Surrogate-model predictions

Task: estimate the ML-estimated r2SCAN result for interstitially diffusing Mn [0] in rhombohedral YOF.
Answer: hopping barrier for long-range diffusion 1.95 eV

Q: What does ML-estimated HSE06 give for Ta in interstitial configuration in charge state +1 in Ge (space group Fd-3m) (diamond-cubic)?
A: The hopping barrier for long-range diffusion is 1.6 eV.

Task: estimate the ML-HSE06 result for Cu_int in the +2 charge state in YF3 (orthorhombic).
Answer: migration barrier 1.56 eV

Q: What does ML-predicted r2SCAN give for vacancy-mediated O_Te (V_Te partner), q = +4 in zinc-blende CdTe?
A: The long-range migration barrier is 0.95 eV.

Task: estimate the ML-predicted r2SCAN result for interstitially diffusing C with charge +4 in Al2O3 (θ-phase).
Answer: migration barrier 1.69 eV

Q: What does ML-predicted r2SCAN give for mobile interstitial Mo [0] in ZnS (zinc-blende)?
A: The migration energy is 1.12 eV.

Task: estimate the estimated r2SCAN result for Zn migration by the interstitial mechanism in Cu2O (space group Pn-3m) (cuprite, charge +2).
Answer: activation energy for migration 0.32 eV

Task: estimate the ML-r2SCAN result for interstitial I diffusion in ZrO2 (space group P21/c) (monoclinic, charge -1).
Answer: kinetic barrier to long-range diffusion 1.75 eV

Q: What does ML-r2SCAN give for the Cu_B-V_B pair in the 0 charge state in BAs (zinc-blende)?
A: The migration barrier is 2.92 eV.

Task: estimate the estimated HSE06 result for Mo_Sn–V_Sn pair in charge state -2 in SnO2 (space group P42/mnm) (rutile).
Answer: diffusion barrier 3.86 eV

Task: estimate the ML-r2SCAN result for substitutional C on the O sublattice diffusing with a O vacancy with charge +2 in GeO2 (space group P3121) (α-quartz).
Answer: hopping barrier for long-range diffusion 2.76 eV

Q: What does ML-predicted HSE06 give for Ti substituting Si and migrating via a Si vacancy in the -1 charge state in SiC (4H)?
A: The kinetic barrier to long-range diffusion is 4.52 eV.